Machine-learning estimates, not calculations

With ML-r2SCAN+rVV10, we obtain for Ce(111) on a B-ended ScB₂(112̄1) substrate (remark: this method has passed no lab check, and failed one on pairs that react) a separation work of 4.02 J/m².

With ML-r2SCAN+rVV10, we obtain for the rutile-type IrO₂(110)/cubic InAs(100) interface (remark: this method failed a lab check: work of separation) an ideal work of separation (W_sep) of 2.1 J/m².

With ML-r2SCAN+rVV10, we obtain for the cubic ScAl₃(110)/cubic RbAu(110) interface (remark: this method failed a lab check: work of separation) an ideal work of separation (W_sep) of 1.34 J/m².

With ML-r2SCAN+rVV10, we obtain for the hexagonal Hf(101̄0)/TiSi₂(111) [Fddd] interface an ideal work of separation (W_sep) of 3.8 J/m².